SrMgSnS4 (space group P2/m), (1 1 1) surface
functional: ML-r²SCAN+rVV10
ionization energy: 5.6 eV

Ge2Po (space group Cmcm), neutral Po vacancy, Po-rich
functional: ML-DFT (r2SCAN)
formation energy: 1.0 eV

CuTe(001) (Pmmn)/BaAl2O4(0001) (P6322) Schottky contact
functional: ML-r²SCAN+rVV10 with HSE06 band edges
remark: this method failed a lab check
electron barrier: 3.7 eV

La3SbO3 (space group Fmmm), (2 1 0) surface, from the bulk band edges
functional: ML-DFT (r2SCAN)
ionization energy: 3.1 eV

Rb7Ti8O20 (space group P-1)
functional: ML-hybrid DFT (HSE06)
estimated band gap: 2.4 eV

1L-BiOI on a Sc(0001) electrode
functional: ML-r²SCAN+rVV10 with HSE06 band edges
remark: this method failed a lab check
electron barrier: -0.8 eV

CuRh5Pb2Ac2Se4 (space group C2)
functional: ML-DFT (PBEsol)
bulk modulus: 101 GPa

ScRh2Sn (space group Fm-3m), (1 0 0) surface
functional: ML-DFT (r2SCAN)
work function: 3.9 eV

Cs3NaTiO4 (space group P21/m)
functional: ML-hybrid DFT (HSE06)
estimated band gap: 5.0 eV

LiB2AuCl4O15 (space group P21)
functional: ML-hybrid DFT (HSE06)
estimated band gap: 3.7 eV

SrLaZnIrO6 (space group Pc)
functional: ML-r²SCAN and HSE06
static dielectric constant: 24

Sm3BS6 (space group Pnnm)
functional: ML-DFT (r2SCAN)
hole mass: 1.0 m_e

Ge0.15625Si0.84375/Sn0.03125Si0.96875 heterostructure, (001) orientation, at the in-plane lattice constant of Ge
functional: ML-HSE06 + SOC
remark: this method failed a lab check
hole barrier from the first layer into the second: 0.0 eV

CaIrBi2 (space group P4/nmm), (1 0 1) surface
functional: ML-DFT (r2SCAN)
surface energy: 0.5 J/m²

K3Cu2PdBr9 (space group P-3m1)
functional: ML-hybrid DFT (HSE06)
estimated band gap: 0.0 eV

Sr2NbO4 (space group Cmce)
functional: ML-DFT (PBEsol)
phonon-limited resistivity at 300 K: 34 μΩ cm